Calculated results with some random noise added

sapphire (Al₂O₃), Va_Al–Zn_Al by approximate HSE06 (remark: Zn_Al–v_Al(-4) may not be converged; Zn_Al–v_Al can rearrange into a lower defect; v_Al can rearrange into a lower defect) -> E_bind (Fermi level in the middle of the gap, positive = bound) -1.26 eV
4H-SiC, C_Si–C_Si by approximate HSE06 -> E_bind (C_Si⁰ + C_Si⁰ + 2 h⁺ -> (C_Si–C_Si)²⁺, positive = bound) 0.53 eV
w-AlN, Zr_Al–Ge_Al by approximate HSE06 -> E_bind (Ge_Al⁻ + Zr_Al⁺ -> (Ge_Al–Zr_Al)⁰, positive = bound) 1.1 eV
ferroelectric orthorhombic HfO₂, Hᵢ–F_O by approximate HSE06 -> E_bind (F_O⁺ + Hᵢ⁺ -> (F_O–Hᵢ)²⁺, positive = bound) -0.09 eV
monoclinic ZrO2 (P21/c), Si on Zr's site next to interstitial O by approximate HSE06 -> E_bind (neutral defects, positive = bound) 0.19 eV
β-Ga₂O₃ (C2/m), Ge_Ga–Ca_Ga by approximate HSE06 -> E_bind (Fermi level at the host's own trapped hole's level, positive = bound) -0.16 eV
diamond cubic Si (Fd-3m), Bi on Si's site next to interstitial H by approximate HSE06 -> E_bind (Bi_Si⁺ + Hᵢ⁻ -> (Bi_Si–Hᵢ)⁰, positive = bound) 1.38 eV
BN (F4̄3m), Va_B–Be_B by approximate HSE06 (remark: Be_B–v_B can rearrange into a lower defect) -> E_bind (neutral defects, positive = bound) 1.08 eV